Estimated by a model fitted to DFT

ML-HSE06 run on diamond cubic Si (space group Fd-3m), nearest-neighbor pair of palladium in place of one silicon atom and a palladium atom occupying a silicon site finished: E_B (neutral) = 1.27 eV
ML-HSE06 run on monoclinic HfO2, nearest-neighbour configuration of a single Cr interstitial and one C atom in an interstitial position finished: binding energy in the neutral charge state = 2.04 eV